Estimates for ideal, clean interfaces

Q: What does estimated r2SCAN+rVV10 give for orthorhombic Bi$_{2}$S$_{3}$(100) grown on tetragonal CuGaSe$_{2}$(110)?
A: The work of separation (WoS) is 0.39 J/m².

Q: What does estimated r2SCAN+rVV10 give for rhombohedral Ti$_{8}$C$_{5}$(01-12) grown on cubic NiMnSb(100)?
A: The work of separation (WoS) is 3.52 J/m².

Q: What does estimated r2SCAN+rVV10 give for hexagonal Mo$_{2}$GaC(0001) grown on B2 ErMg(111)?
A: The work of separation (WoS) is 3.74 J/m².

Q: What does estimated r2SCAN+rVV10 give for P63/mmc PtSn(10-11) on R-3m MgAl2Se4(0001) (remark: this method failed a lab check: work of separation)?
A: The work of separation (WoS) is 0.58 J/m².

Q: What does estimated r2SCAN+rVV10 give for CoAl(110) in contact with KMgF$_{3}$(110) (remark: this method failed a lab check: a work of adhesion's change between two substrates)?
A: The interfacial cleavage energy is 0.55 J/m².

Q: What does estimated r2SCAN+rVV10 give for β′-TaRu(101) grown on orthorhombic V$_{2}$C(010)?
A: The work of separation (WoS) is 4.68 J/m².

Task: estimate the estimated r2SCAN+rVV10 result for pyrite-type RuTe$_{2}$(111) grown on trigonal MgAl$_{2}$C$_{2}$(0001).
Answer: work of separation (WoS) 0.98 J/m²

Q: What does estimated r2SCAN+rVV10 give for Fm-3m Co(111) on Pm-3m VTc(110)?
A: The work of separation (WoS) is 4.98 J/m².

Task: estimate the estimated r2SCAN+rVV10 result for cubic Ag$_{2}$O(100) grown on cubic BaZrO$_{3}$(100).
Answer: work of separation (WoS) 1.62 J/m²

Task: estimate the estimated r2SCAN+rVV10 result for orthorhombic IrGe(011) grown on cubic C(100) (remark: this method failed a lab check: work of separation).
Answer: work of separation (WoS) 3.52 J/m²

Q: What does estimated r2SCAN+rVV10 give for F-43m InP(110) on Fd-3m MgRh2O4(110)?
A: The work of separation (WoS) is 2.52 J/m².

Q: What does estimated r2SCAN+rVV10 give for Ce(111) in contact with Si-ended La$_{2}$SiO$_{5}$(010) (remark: this method failed a lab check: a work of adhesion's change between two substrates)?
A: The interfacial cleavage energy is 1.28 J/m².

Q: What does estimated r2SCAN+rVV10 give for α-Al(111) grown on β-Mn-type Mo$_{3}$Al$_{2}$C(110)?
A: The work of separation (WoS) is 3.24 J/m².

Q: What does estimated r2SCAN+rVV10 give for C2/m TaSb2(001) on I41/amd Sn(101)?
A: The work of separation (WoS) is 1.92 J/m².

Q: What does estimated r2SCAN+rVV10 give for hexagonal Ru(0001) grown on antiperovskite Ti$_{3}$AlC(111)?
A: The work of separation (WoS) is 5.33 J/m².

Task: estimate the estimated r2SCAN+rVV10 result for P4/mmm MnAl(001) on P-3m1 La2O2S(01-11) (remark: this method failed a lab check: work of separation).
Answer: work of separation (WoS) 1.25 J/m²

Q: What does estimated r2SCAN+rVV10 give for delafossite PtCoO$_{2}$(01-12) grown on tetragonal Bi$_{2}$O$_{2}$Te(103) (remark: this method failed a lab check: work of separation)?
A: The work of separation (WoS) is 1.14 J/m².

Q: What does estimated r2SCAN+rVV10 give for tetragonal HfSiS(001) grown on TiSi$_{2}$(001) (Cmcm)?
A: The work of separation (WoS) is 0.77 J/m².

Task: estimate the estimated r2SCAN+rVV10 result for Pnma Pt3Ge2(100) on R-3m PtCoO2(0001).
Answer: work of separation (WoS) 4.62 J/m²

Task: estimate the estimated r2SCAN+rVV10 result for monoclinic BiS$_{2}$(10-1) grown on orthorhombic Au$_{2}$O$_{3}$(100).
Answer: work of separation (WoS) 1.9 J/m²

Task: estimate the estimated r2SCAN+rVV10 result for cubic KCl(100) grown on orthorhombic Rb$_{2}$PtS$_{2}$(001).
Answer: work of separation (WoS) 0.29 J/m²

Q: What does estimated r2SCAN+rVV10 give for D03 LaMg$_{3}$(110) grown on CsCl-type HoHg(110)?
A: The work of separation (WoS) is 2.02 J/m².

Task: estimate the estimated r2SCAN+rVV10 result for L12 NbRh$_{3}$(110) grown on trigonal Sc$_{2}$C(01-11).
Answer: work of separation (WoS) 3.85 J/m²

Task: estimate the estimated r2SCAN+rVV10 result for R-3m Ge4As2Te7(0001) on R-3 MgPSe3(0001).
Answer: work of separation (WoS) 0.23 J/m²

Task: estimate the estimated r2SCAN+rVV10 result for P6/mmm ThIr5(0001) on R-3m PtCoO2(01-12).
Answer: work of separation (WoS) 3.23 J/m²

Task: estimate the estimated r2SCAN+rVV10 result for Cmc21 Sr2Nb2O7(010) on P21/c LaTaO4(100).
Answer: work of separation (WoS) 1.56 J/m²

Task: estimate the estimated r2SCAN+rVV10 result for P63/mmc Ti2InN(0001) on C2/c CaAl4O7(100) (remark: this method failed a lab check: work of separation).
Answer: work of separation (WoS) 2.26 J/m²

Task: estimate the estimated r2SCAN+rVV10 result for hexagonal Nb$_{4}$AlC$_{3}$(0001) grown on α-Ta(110).
Answer: work of separation (WoS) 5.18 J/m²

Q: What does estimated r2SCAN+rVV10 give for C2/c Cu6Sn5(001) on P63mc CdSe(10-10) (remark: this method failed a lab check: work of separation)?
A: The work of separation (WoS) is 0.8 J/m².

Task: estimate the estimated r2SCAN+rVV10 result for orthorhombic Ni$_{2}$Ge(101) grown on cubic BaS(100) (remark: this method failed a lab check: work of separation).
Answer: work of separation (WoS) 1.19 J/m²

Task: estimate the estimated r2SCAN+rVV10 result for cubic GaAs(111)B grown on cubic CaF$_{2}$(111).
Answer: work of separation (WoS) 0.42 J/m²

Q: What does estimated r2SCAN+rVV10 give for Sc(0001) in contact with diamond-structured C(110) (remark: this method failed its lab check)?
A: The interfacial cleavage energy is 5.26 J/m².